Approximate values from a learned model for known or invented materials (not simulated directly).

RbGaCaTe2 (space group Cmme) was studied in ML-HSE06 hybrid DFT, where its formation energy equals -1.12 eV/atom.
Within ML-r2SCAN meta-GGA, Y5GeTe4 (space group I4/m) is found to have a phonon-limited resistivity at 300 K of 33.2 μΩ cm.